Neural-network predictions for materials that may not exist (not calculations).

ML-HSE06 run on Li4Na7Rb4KF16 in P-1, No. 2 finished: estimated band gap = 8.4 eV